Surrogate-model predictions

Formula & Method & Remark & W_sep [J m⁻²] \\
\hline
film of fcc Pt(111) on tetragonal Fe2B(211) & surrogate r²SCAN+rVV10 & - & 4.8 \\
film of cubic NiAl(110) on tetragonal TiGa3(101) & surrogate r²SCAN+rVV10 & - & 2.9 \\
Al3Sc(111) deposited on BaO(001) (rock salt type) & surrogate r²SCAN+rVV10 & this method failed a lab check: a work of adhesion's change between two substrates & 0.8 \\
Fm-3m Co(100) on P21/m ZrSe3(001) & surrogate r²SCAN+rVV10 & this method failed a lab check: work of separation & 1.6 \\
Pb(001) on YB-ended YB2(11−21) (aluminium diboride structure) & surrogate r²SCAN+rVV10 & this method has passed no lab check, and failed one on pairs that react & 1.3 \\
film of orthorhombic Co2Si(101) on TiSi2(010) [Cmcm] & surrogate r²SCAN+rVV10 & - & 4.8 \\
Os(0001) deposited on NbO(110) (niobium monoxide type) & surrogate r²SCAN+rVV10 & this method has passed no lab check, and failed one on pairs that react & 4 \\
P63/mmc Ru(0001) on I4/mcm Mo5Si3(110) & surrogate r²SCAN+rVV10 & - & 5.4 \\
Fm-3m DyH2(111) on I41/amd CaCrO4(100) & surrogate r²SCAN+rVV10 & this method failed a lab check: work of separation & 2 \\
film of orthorhombic BaPd(010) on cubic Ni3Ge(100) & surrogate r²SCAN+rVV10 & - & 2.1 \\
film of cubic Ge(100) on orthorhombic Rb2Se3(110) & surrogate r²SCAN+rVV10 & - & 0.7 \\
film of trigonal SiTe2(0001) on rhombohedral ZnTiO3(0001) & surrogate r²SCAN+rVV10 & this method failed a lab check: work of separation & 0.4 \\